Estimates, from a fitted model

ML-estimated direct band gap [eV]:
B0.7Ga0.3N: 6.09
In5Al8Ga2P10As5: 2.33
Se0.97Te0.03: 1.77
Zr0.95Hf0.05O2: 5.29
CeNd3TeO9 (P6_3): 3.13
Fe2I3: 1.88
Sr(NaS)2: 4.39
Ca3I3N (I4_132): 3.34